ML-r²SCAN+rVV10 predicts that Ba₇Ca₈MgBe₈As₁₆ (Immm) (at 300 K) has a lattice thermal conductivity κ_l in the absence of isotopic disorder of 2.21 W/(m K). an ML model of the study of a defect (r²SCAN, against HSE06's band edges, with one trapped carrier's self-interaction removed) predicts that Cu on Zn's site in ZnSnN2 (Pna21) (remark: further charges may be stable) has an E_form (mid-gap Fermi level, growth conditions favoring the defect) of 1.99 eV.